Output of a DFT surrogate for real and hypothetical materials.

ML-r2SCAN+rVV10 predicts that the IrSi(011)/Cu(111) interface (remark: this method failed a lab check) has a work of separation of 3.12 J/m².
ML-GW (G0W0@r2SCAN) predicts that Ba2Ga2O5 (space group R3m) has a predicted VBM–CBM gap of 4.98 eV.
ML-DFT (r2SCAN) gives Mn2Zn3Cr4Cu3Se18 (space group P-6m2) a shear modulus of 23.4 GPa.
ML-r2SCAN+rVV10 gives Al8Sb7N (space group P-1) a me* of 0.29 mₑ.
ML-r2SCAN+D3 gives a-Se0.62Ge0.35Si0.03 (remark: a learned potential made the glass) a formation energy E_f of -0.20 eV/atom.
an ML model of a learned potential predicts that amorphous Ta40Si37Al23 oxide has a specific mass of 4.28 g cm⁻³.
ML-DFT (r2SCAN) predicts that an amorphous SiO2/HfO2 gate stack with 3.6×10¹⁴ cations/cm² in its 50% Ta–50% Sn oxide dipole layer (remark: a learned potential made the glass; this method failed a lab check; the HfO2 is largely crystalline) has a Vth shift of -0.164 V.
ML-r2SCAN+U predicts that PrCrCuRu2O10 (space group R3) has a hole effective mass mh* of 3.7 mₑ.
ML-r2SCAN+rVV10 predicts that tetragonal AlInAs2(112) [zincblende (110)]/orthorhombic AlInN2(100) [wurtzite (11-20)] (remark: this method failed a lab check) has a work of separation of 1.44 J/m².
ML-hybrid DFT (HSE06) gives Fe2SBr2 (space group Cmc21) an ion-clamped dielectric constant of 4.70.
ML-DFT (r2SCAN) gives W0.7Y0.23Al0.07 amorphous alloy (remark: a learned potential made the glass) a gravimetric density of 12.81 g cm⁻³.
ML-r2SCAN+rVV10 with HSE06 band edges predicts that P-3m1 Pr2O2Se(0001) on Fd-3m Si(110), fit 3 (remark: 4f levels left out) has a valence band offset of Pr2O2Se with respect to Si of -1.32 eV.
ML-DFT (r2SCAN) gives BaNb2N4 (space group Pc) a me* of 1.96 mₑ.
ML-DFT (r2SCAN) gives V4Ni3 (space group I4/mmm) an enthalpy of formation of -0.12 eV/atom.
ML-DFT (r2SCAN) predicts that the K3NiO4 (10-1) surface (space group P21/c) has a surface energy per unit area of 0.33 J/m².
ML-r2SCAN+rVV10 gives cubic Na2Te(111)/cubic Si(111), lattice match 2 (remark: this method failed a lab check) a work of separation of 0.79 J/m².